{"compound": "AlNb/a-ZrO2 gate stack", "method": "ML-r²SCAN", "remark": "a learned potential made the glass", "work of adhesion Wad for rigid separation [J m-2]": 2.3}
{"compound": "FeZrF6", "space_group": "Immm", "system": "(100) surface, from the bulk band edges", "method": "ML-r2SCAN+U", "ionization potential (IP) [eV]": 6.4}
{"compound": "amorphous Pr0.7Tb0.3O0.91N0.39 on monolayer WSe2", "method": "ML-r2SCAN with hybrid band edges", "remark": "a learned potential made the glass; this method failed a lab check; 4f levels left out", "conduction band offset (CBO, Pr0.7Tb0.3O0.91N0.39 relative to WSe2) [eV]": 2.0}
{"compound": "a-SiO2/a-HfO2 interface with P–Sr oxide interlayer (cation ratio 75:25)", "method": "ML-r²SCAN", "remark": "a learned potential made the glass; this method failed a lab check; the HfO2 is largely crystalline", "ΔVT [V]": -0.62}
{"compound": "Cu4ZnO3", "space_group": "R-3m", "system": "Zn/Cu site exchange, charge: 0", "method": "ML-r²SCAN", "E_f (close antisite pair) [eV]": 1.0}
{"compound": "GdAs6", "space_group": "Pm-3m", "system": "(310) surface", "method": "an ML model of the study of adsorption in HSE06 (starting from r2SCAN's structures)", "H2O adsorption energy (HSE06) [eV]": -0.6}
{"compound": "Lu2HfO5", "space_group": "Pnma", "method": "ML-r²SCAN", "effective mass of a hole (m*h) [m_0]": 2.3}
{"compound": "BaNi(SO3)2", "space_group": "P-1", "system": "(01-1) face", "method": "ML-r2SCAN+rVV10", "surface energy σ [J m-2]": 0.5}
{"compound": "Fe6Si2GeO15", "space_group": "P-1", "method": "ML-HSE", "effective mass of a hole (m*h) [m_0]": 5}
{"compound": "BeScTi2N4", "space_group": "P4mm", "system": "neutral Be vacancy, Be-rich", "method": "ML-r²SCAN", "formation energy E_f [eV]": 0.9}
{"compound": "AuBiZnO2(SO4)", "space_group": "Pnma", "system": "(101) face", "method": "ML-GGA-PBEsol", "surface energy σ [J m-2]": 0.4}
{"compound": "Fe3Se4", "space_group": "Fd-3m", "system": "(211) face", "method": "ML-r²SCAN", "surface energy σ [J m-2]": 0.4}
{"compound": "Os6PdPt", "space_group": "P4/mmm", "method": "ML-r²SCAN", "shear modulus μ [GPa]": 197}
{"compound": "amorphous Ag31S46La23", "method": "ML-r2SCAN+rVV10", "remark": "a learned potential made the glass", "Young's modulus [GPa]": 48}
{"compound": "film of orthorhombic NbB(001) on tetragonal PbTiO3(100)", "method": "ML-r2SCAN+rVV10 with HSE06 band edges", "remark": "this method failed a lab check", "Schottky barrier to the conduction band [eV]": 0.4}
{"compound": "amorphous Sr59Se21Ti11Al9 oxide", "method": "ML-r²SCAN", "remark": "a learned potential made the glass", "formation energy per atom [eV/atom]": -2.8}
{"compound": "Ca2ScAlSe5", "space_group": "Cmc21", "method": "ML-HSE", "ε(0)": 16}
{"compound": "LiSn4Ge2Te3Au2", "space_group": "I-4m2", "system": "(001) surface", "method": "ML-r2SCAN+rVV10", "electron work function [eV]": 4.5}
{"compound": "Nb2V2CdHgO12", "space_group": "C2/m", "method": "ML-r2SCAN, with HSE06's ε∞", "ε(0)": 25}
{"compound": "amorphous As88Mg7Sc5 oxynitride with 20% N", "method": "an ML model of a learned potential", "density [g/cc]": 3.9}
{"compound": "Hf3Rh4Cu", "space_group": "Pmmm", "method": "ML-r²SCAN", "predicted band gap Eg [eV]": 0.0}
{"compound": "half-Heusler YPtSb", "system": "Y vacancy", "method": "ML-r2SCAN with HSE06 band edges", "remark": "further charges may be stable", "(-/0) thermodynamic transition level above the valence band edge [eV]": 0.0}
{"compound": "LuNiP", "space_group": "P63/mmc", "system": "(10-12) face", "method": "ML-r²SCAN", "surface energy σ [J m-2]": 1.5}
{"compound": "SrZnO2", "space_group": "Immm", "method": "ML-r²SCAN", "remark": "without LO-TO splitting", "highest-frequency Γ mode without LO–TO splitting [cm^-1]": 603}
{"compound": "Rb2Zn3(SeO3)4·4H2O", "space_group": "P21/c", "method": "ML-r²SCAN", "effective mass of a hole (m*h) [m_0]": 11}
{"compound": "La3CeF3", "space_group": "P-1", "method": "ML-r²SCAN", "shear modulus μ [GPa]": 23}
{"compound": "HoTaO4", "space_group": "C2/c", "system": "Ce on Ho's site", "method": "ML-r2SCAN with HSE06 band edges", "remark": "further charges may be stable; 4f levels left out", "(0/+) thermodynamic transition level above the valence band edge [eV]": 3.1}
{"compound": "amorphous Ga15Si7Se26S52 (at.%)", "method": "ML-HSE", "remark": "a learned potential made the glass", "predicted band gap Eg excluding band-tail states [eV]": 2.2}
{"compound": "La2Co2C3", "space_group": "P-4m2", "system": "(110) face", "method": "ML-r²SCAN", "electron work function [eV]": 2.8}
{"compound": "Sr(111) deposited on MoN(10−11) (δ-MoN type)", "method": "ML-r2SCAN+rVV10", "remark": "this method failed a lab check", "interfacial cleavage energy [J m-2]": 2.1}
{"compound": "Na2Tl3Br5", "space_group": "C2/m", "method": "ML-r2SCAN+rVV10", "ΔEf [eV/atom]": -1.2}
{"compound": "Ca4MnFe3O10", "space_group": "P21/c", "system": "T/K = 300", "method": "ML-r2SCAN+U", "κ_lat without phonon-isotope scattering [W/(m K)]": 3}